At the ML-r2SCAN+rVV10 level, amorphous Pb36Y33Zr31 oxide (remark: a learned potential made the glass) shows a Young's modulus of 70 GPa. According to ML-DFT-r2SCAN, MgMnZn₄ (space group F4̄3m) has a mean linear thermal expansion at 300 K of 21.4 ppm/K.